{"compound": "LaSi23", "space_group": "Pm-3n, #223", "method": "ML-r²SCAN", "elastic constant C11 [GPa]": 151}
{"compound": "GeAsTe3", "space_group": "R3m, #160", "method": "ML-r2SCAN+rVV10", "interband ε2 at 1 eV": 24.8}
{"compound": "V4Ni3Bi", "space_group": "P4/mmm, #123", "method": "ML-r²SCAN", "elastic constant C33 [GPa]": 152}
{"compound": "Zn2Ba3NiTa3", "space_group": "P-62m, #189", "method": "ML-r²SCAN", "interband ε2 at 1.25 eV": 26.1}
{"compound": "SnCrLiS4", "space_group": "P63/mcm, #193", "method": "ML-r2SCAN+rVV10", "E [GPa]": 73}
{"compound": "CuCoGaIn2Zn5Ta2", "space_group": "Pmmn, #59", "method": "ML-r²SCAN", "vibrational contribution to the free energy at 298 K [meV per atom]": -30}
{"compound": "BYNO (Ba2YNbO6)", "space_group": "I4/m, #87", "method": "ML-r2SCAN and HSE06", "phonon contribution to the static permittivity": 38.2}
{"compound": "SrTiP2O8", "space_group": "C2/c, #15", "method": "ML-r2SCAN+rVV10 shifted to the HSE06 gap", "direct contribution to the absorption coefficient at 589 nm [per μm]": 0.0}
{"compound": "B5H8O5Zn", "space_group": "Pc, #7", "method": "ML-r2SCAN + spin-orbit coupling", "valence-band spin-splitting energy [meV]": 0.00}
{"compound": "ZnNiSr2", "space_group": "R3m, #160", "method": "ML-r2SCAN+rVV10", "maximum plasma frequency [eV]": 3.99}
{"compound": "Al2FeTi", "space_group": "P4/mmm, #123", "method": "ML-r²SCAN", "ρλ along the most favorable axis [×10⁻¹⁶ Ω m²]": 18.0}
{"compound": "germanium ditelluride (GeTe2)", "space_group": "I4/mcm, #140", "method": "ML-r2SCAN+rVV10", "interband ε2 averaged over 800–2500 nm": 8.8}
{"compound": "C22H24MgP2N8O2S2", "space_group": "P-1, #2", "method": "ML-r2SCAN+rVV10 shifted to the HSE06 gap", "maximum theoretical PV efficiency for a 0.5-micrometer-thick absorber (direct absorption only) [%]": 0.2}
{"compound": "InIrLa4", "space_group": "C2/c, #15", "method": "ML-r²SCAN", "cell volume per atom [Å3/atom]": 31.9}
{"compound": "ZrWCrMn", "space_group": "F-43m", "method": "ML-r²SCAN", "reflectivity for light of wavelength 650 nm [%]": 57.8}
{"compound": "SnInAgSc", "space_group": "Pmmm, #47", "method": "ML-r²SCAN", "interband ε2 at 1.25 eV": 33.2}